Machine-learning estimates, not calculations

{"compound": "BeSe(111)A (F-43m)/GeSb2Te4(0001) (R-3m)", "method": "ML-predicted r²SCAN+rVV10", "interface separation energy [J/m2]": 0.3}
{"compound": "P4/mmm MnAl(201) on P-6m2 ZrTe(10-11)", "method": "ML-predicted r²SCAN+rVV10", "interface separation energy [J/m2]": 2.37}
{"compound": "YNi2(111) (Fd-3m)/MoSe2(0001) (P63/mmc)", "method": "ML-predicted r²SCAN+rVV10", "remark": "this method failed a lab check: work of separation", "interface separation energy [J/m2]": 1.64}
{"compound": "Ti2N(110) (P42/mnm)/CaNb2O6(100) (Pbcn)", "method": "ML-predicted r²SCAN+rVV10", "remark": "this method failed a lab check: work of separation", "interface separation energy [J/m2]": 1.57}
{"compound": "SrPd5(10-10) (P6/mmm)/CaCd2P2(10-11) (P-3m1)", "method": "ML-predicted r²SCAN+rVV10", "remark": "this method failed a lab check: work of separation", "interface separation energy [J/m2]": 2.44}
{"compound": "Fe4N(110) (Pm-3m)/MoO2(101) (P42/mnm)", "method": "ML-predicted r²SCAN+rVV10", "interface separation energy [J/m2]": 2.34}
{"compound": "K3P(0001) (P63/mmc)/Xe(111) (Fm-3m)", "method": "ML-predicted r²SCAN+rVV10", "interface separation energy [J/m2]": 0.15}
{"compound": "Pm-3m Sr3SnO(100) on Pnma LaBO3(101)", "method": "ML-predicted r²SCAN+rVV10", "remark": "this method failed a lab check: work of separation", "interface separation energy [J/m2]": 1.29}
{"compound": "HgF2(110) (Fm-3m)/BiAlO3(11-20) (R3c)", "method": "ML-predicted r²SCAN+rVV10", "interface separation energy [J/m2]": 1.88}
{"compound": "ZnO(0001)A (P63mc)/NaScO2(0001) (R-3m)", "method": "ML-predicted r²SCAN+rVV10", "interface separation energy [J/m2]": 1.58}
{"compound": "film of Mo(110) on AlN(11−20) (wurtzite structure)", "method": "ML-predicted r²SCAN+rVV10", "remark": "this method failed its lab check", "work of interfacial separation per unit area [J/m2]": 2.53}
{"compound": "Tc(10-10) (P63/mmc)/TaO2(110) (P42/mnm)", "method": "ML-predicted r²SCAN+rVV10", "interface separation energy [J/m2]": 2.4}
{"compound": "Cu(001) on TiSi2(001) (C49 structure)", "method": "ML-predicted r²SCAN+rVV10", "remark": "this method has passed no lab check, and failed one on pairs that react", "work of interfacial separation per unit area [J/m2]": 2.98}
{"compound": "TaB(111) (Cmcm)/AlSb(110) (F-43m)", "method": "ML-predicted r²SCAN+rVV10", "remark": "this method failed a lab check: work of separation", "interface separation energy [J/m2]": 2.14}
{"compound": "Bi2O2Se(103) (I4/mmm)/NaRhO2(10-14) (R-3m)", "method": "ML-predicted r²SCAN+rVV10", "interface separation energy [J/m2]": 1.09}
{"compound": "CsHgF3(100) (Pm-3m)/BaHI(001) (P4/nmm)", "method": "ML-predicted r²SCAN+rVV10", "interface separation energy [J/m2]": 0.78}
{"compound": "Ru5Si3(010) (Pbam)/Ba3SnO(110) (Pm-3m)", "method": "ML-predicted r²SCAN+rVV10", "interface separation energy [J/m2]": 1.8}
{"compound": "Pt3Te4(0001) (R-3m)/GaN(10-10) (P63mc)", "method": "ML-predicted r²SCAN+rVV10", "remark": "this method failed a lab check: work of separation", "interface separation energy [J/m2]": 0.58}
{"compound": "I4/mmm Ba2ZrO4(001) on F-43m VFeSb(100)", "method": "ML-predicted r²SCAN+rVV10", "interface separation energy [J/m2]": 1.54}
{"compound": "Ti2O(01-11) (P-3m1)/Mg2GeO4(110) (Fd-3m)", "method": "ML-predicted r²SCAN+rVV10", "remark": "this method failed a lab check: work of separation", "interface separation energy [J/m2]": 2.58}
{"compound": "P63/mmc PtSb(10-11) on Pa-3 MgTe2(110)", "method": "ML-predicted r²SCAN+rVV10", "remark": "this method failed a lab check: work of separation", "interface separation energy [J/m2]": 1.15}
{"compound": "WN(10-12) (P-6m2)/BiF3(100) (Pnma)", "method": "ML-predicted r²SCAN+rVV10", "remark": "this method failed a lab check: work of separation", "interface separation energy [J/m2]": 1.97}
{"compound": "CuAu(001) (P4/mmm)/BeO(11-20) (P63mc)", "method": "ML-predicted r²SCAN+rVV10", "remark": "this method failed a lab check: work of separation", "interface separation energy [J/m2]": 1.02}
{"compound": "I4/mmm TiH2(101) on P63/mmc AlTi4N3(0001)", "method": "ML-predicted r²SCAN+rVV10", "interface separation energy [J/m2]": 3.47}